Estimated by a model fitted to DFT

film of SmSF(001) on AgBr(110) | estimated r2SCAN+rVV10 | work of separation per unit area: 0.7 J/m²
P41212 SiO2(001) on Fm-3m YN(100) | estimated r2SCAN+rVV10 | work of separation per unit area: 2.9 J/m²
film of FeCo(110) on rhombohedral CuAlO2(01-12) | estimated r2SCAN+rVV10 (remark: this method failed a lab check: work of separation) | work of separation per unit area: 1.5 J/m²
film of Cu3Sn(001) on Os(0001) | estimated r2SCAN+rVV10 | work of separation per unit area: 3.5 J/m²